Estimates for ideal, clean interfaces

When the monoclinic Sr<sub>2</sub>B<sub>2</sub>O<sub>5</sub>(001)/perovskite YScO<sub>3</sub>(100) interface is calculated with estimated r2SCAN+rVV10, the interface separation energy is 1.41 J/m².